Approximate values from a learned model (not simulated directly)

ML-r2SCAN run on orthorhombic TiGe2 [Fddd, orthorhombic], (131) facet finished: r²SCAN adsorption energy of O = -1.51 eV
an ML model of the study of adsorption in HSE06+D4 (starting from r2SCAN's structures) run on AlZr2N MAX phase, (10-10) facet finished: H adsorption energy (HSE06+D4) = -1.06 eV